Estimated by a model fitted to DFT

Vacancy-mediated B diffusion on the Si sublattice in diamond-cubic silicon (charge state +1) was studied in ML-DFT-r2SCAN, where its migration barrier equals 1.81 eV.

Within ML-predicted DFT-HSE06, vacancy-mediated Mo diffusion on the C sublattice in 4H-silicon carbide (charge state -2) is found to have a migration barrier of 4.2 eV.

Vacancy-mediated Cl diffusion on the O sublattice in tetragonal zirconia (charge state +1) was studied in ML-DFT-r2SCAN, where its migration barrier equals 2.57 eV.

Al(i) diffusion in bixbyite yttrium oxide (charge state -1) was studied in estimated DFT-HSE06, where its migration barrier equals 1.29 eV.

Within ML-predicted DFT-r2SCAN, Be(i) diffusion in zincblende zinc telluride (charge state +2) is found to have a migration barrier of 0.55 eV.

Si(i) diffusion in zincblende gallium phosphide (charge state 0) was studied in estimated DFT-HSE06, where its migration barrier equals 0.79 eV.

Within ML-estimated DFT-r2SCAN, Fe(i) diffusion in tetragonal tin monoxide (charge state 0) is found to have a migration barrier of 0.63 eV.

La(i) diffusion in zincblende zinc selenide (charge state +3) was studied in ML-DFT-r2SCAN, where its migration barrier equals 1.32 eV.